Provenance: each value below was estimated by a machine-learned model emulating the named method, and none was calculated or measured. Some random noise has been added.

Surrogate r2SCAN predicts the relaxed work of adhesion for the Cr(110)/Y<sub>2</sub>O<sub>3</sub>(110) junction incorporating 3.8e14 atoms/cm² of Cl (remark: not checked against measurements) to be about 0.8 J m⁻².
For Ag(001) on Ta-terminated Ta<sub>2</sub>AlC(0001) with 1.0e15 B atoms per square centimetre where the two meet (remark: not checked against measurements), we find the surrogate r2SCAN relaxed separation work to be 2.20 J m⁻².
For the relaxed work of separation for Ni<sub>2</sub>Si(100) coated with Ba(110), with 2.9 atoms of F per square nanometre at the boundary (remark: this method has passed no lab check, and failed one on pairs that react), the surrogate r2SCAN+rVV10 value is about 2.34 J m⁻².
Going by surrogate r2SCAN, the relaxed film-substrate work of separation for Ti(0001) on HfC(001) with S at an areal density of 9.3 nm^-2 trapped beneath the film (remark: not checked against measurements) should be 0.68 J m⁻².
With exchange and correlation described by surrogate r2SCAN, the relaxed work of separation (impurity left on the energetically preferred surface) for TaSi<sub>2</sub>(11-21) covered first with 4.3e14 atoms/cm² of B and then with Al(001) (remark: not checked against measurements) is 2.1 J m⁻².
The table lists the surrogate r2SCAN relaxed adhesion energy (work per area to split the interface, minimized over which surface keeps the impurity) for an interface holding Si impurities at 1.3e15 cm⁻² between Cu(001) and B-terminated TiB<sub>2</sub>(0001) (remark: not checked against measurements) as 2.4 J m⁻².
With exchange and correlation described by surrogate r2SCAN+rVV10, the relaxed separation work (lower of the values for leaving the impurity on the film or on the substrate) for an interface holding C at 1/4 monolayer coverage between Cr(110) and baddeleyite-structured HfO<sub>2</sub>(111) (remark: this method failed a lab check: a work of adhesion's change between two substrates) is 1.1 J m⁻².
Property: relaxed work of adhesion; system: Ta<sub>2</sub>C(01-11) coated with Nb(110), with 2/3 ML of Mn at the boundary (remark: this method has passed no lab check, and failed one on pairs that react); surrogate r2SCAN+rVV10 value: about 4.9 J m⁻².
Next is the interface between Rh(111) and La<sub>2</sub>SiO<sub>5</sub>(100) containing a sheet density of 9.5e14 Cl atoms per cm² (remark: not checked against measurements), where surrogate r2SCAN puts the relaxed work of separation (impurity left on the energetically preferred surface) at about 0.3 J m⁻².
For a film of TiN(001) on YF<sub>3</sub>(010) with O at an areal density of 13.6 nm^-2 at the interface (remark: not checked against measurements), we find the surrogate r2SCAN relaxed adhesion energy (work per area to split the interface, minimized over which surface keeps the impurity) to be 0.48 J m⁻².
With the surrogate r2SCAN functional, the relaxed work of separation for the Co(0001)-on-TiO2-terminated SrTiO<sub>3</sub>(001) interface carrying an amount of H equivalent to 0.53 ML (remark: not checked against measurements) works out to 0.3 J m⁻².
